Estimated by a model fitted to DFT

formula & system & theory & pair binding energy for neutral defects (> 0 is attractive) [eV] \\
\hline
ferroelectric orthorhombic HfO2 & (Mg_Hf + O_i) complex & ML-estimated DFT-HSE06 & 1.59 \\